Surrogate-model predictions

## zircon-type ZrSiO4 [I4_1/amd, no. 141], Se_i migration, q=-2
estimated r2SCAN meta-GGA results
migration barrier: 0.46 eV

## YOF [R-3m], Lu migration by the interstitial mechanism, rhombohedral, charge +3
estimated HSE06 hybrid DFT results
migration barrier: 2.31 eV

## 4H-SiC [P6_3mc, no. 186], V_Si-mediated Zn_Si diffusion, q=+2
ML-predicted HSE06 hybrid DFT results
migration barrier: 4.38 eV

## bulk 2H-WSe2 [P6_3/mmc, no. 194], La_i migration, q=+3
estimated HSE06 hybrid DFT results
migration barrier: 1.61 eV

## zinc-blende ZnS [F-43m, no. 216], Ba_i migration, q=+2
ML-estimated HSE06 hybrid DFT results
migration barrier: 1.08 eV

## Si2N2O [Cmc21], P migration by the interstitial mechanism, orthorhombic, charge 0
ML-estimated r2SCAN meta-GGA results
migration barrier: 1.03 eV

## zinc-blende BAs [F-43m, no. 216], I_i migration, q=+1
ML-estimated HSE06 hybrid DFT results
migration barrier: 1.92 eV

## diamond-cubic C [Fd-3m, no. 227], V_C-mediated H_C diffusion, q=-1
ML-predicted r2SCAN meta-GGA results
migration barrier: 4.07 eV